# Learned estimates of DFT results for materials that may not exist

According to ML-HSE06 + SOC, In0.5625Ga0.4375As/In0.3125Al0.5625Ga0.125Sb on AlAs(001) (remark: this method failed a lab check) has a valence band step from the second layer to the first layer of -0.81 eV.
According to ML-r2SCAN+rVV10, Cs<sub>2</sub>Li<sub>2</sub>ThTe<sub>4</sub> (space group #12) has an enthalpy of formation of -1.42 eV/atom.
At the ML-r2SCAN+rVV10 level, potassium hexachloropalladate (space group #227) shows an electron effective mass of 0.64 m₀.
According to ML-HSE06 hybrid DFT, Gd<sub>2</sub>CoScO<sub>6</sub> (space group #14) (remark: without LO-TO splitting) has a maximum zone-center phonon frequency (no LO-TO splitting) of 690 cm^-1.
At the ML-r2SCAN meta-GGA level, LiMn<sub>3</sub>Sb<sub>2</sub> (space group #129) shows an estimated E<sub>gap</sub> of 0.05 eV.
According to ML-r2SCAN+rVV10, quasi-harmonic to first order, BiInTe<sub>2</sub> (space group #166) has a direction-averaged linear expansion coefficient α<sub>L</sub>(300 K) computed with the r2SCAN functional of 21.7 ppm/°C.
At the ML-r2SCAN meta-GGA level, Ra2La3Ce2Mo3Cl3O18 (space group P-1) shows an electron effective mass of 43 m₀.
According to ML-r2SCAN+rVV10, bismuth niobium oxide glass (Bi<sub>0.56</sub>Nb<sub>0.44</sub>O<sub>1.94</sub>) (remark: a learned potential made the glass) has a formation energy E<sub>f</sub> of -2.16 eV/atom.
At the ML-r2SCAN meta-GGA level, a neutral missing uranium atom (V<sub>U</sub>) in KU<sub>2</sub>O<sub>6</sub> (space group #99) (uranium chemical potential at its upper limit) shows an energy of formation of 11.97 eV.
At the ML-r2SCAN+rVV10 level, (Y<sub>0.71</sub>La<sub>0.29</sub>)<sub>2</sub>O<sub>3</sub> glass (remark: a learned potential made the glass) shows an elastic modulus of 97 GPa.
According to ML-HSE06 hybrid DFT, TiScSe2 (space group P4/nmm) has an estimated E<sub>gap</sub> of 0.00 eV.
According to ML-r2SCAN meta-GGA, Mg<sub>6</sub>In<sub>5</sub>Sb (space group #10) has an enthalpy of formation of -0.14 eV/atom.